Estimated by a model fitted to DFT

ML-HSE06 gives Mg at a site normally held by Si directly beside substitutional Mg on the Si site in hafnon, HfSiO4 (remark: shallow levels aren't counted) a +2/+1 level below the conduction band minimum of 7.06 eV.
ML-predicted HSE06 gives the La_Ga substitutional defect as a nearest neighbour of a single O interstitial in β-Ga2O3 (remark: shallow levels aren't counted) an energy of the +1/0 transition above the valence band top of 1.48 eV.
ML-estimated HSE06 predicts that Li on Si's site next to P on O's site in α-quartz SiO2 has a pair binding energy at total charge +1 of 7.46 eV.
ML-predicted HSE06 gives W on Ge's site next to interstitial K in diamond-cubic Ge in Fd-3m (remark: shallow levels aren't counted) a location of ε(+2/+1) above the valence band edge of 0.2 eV.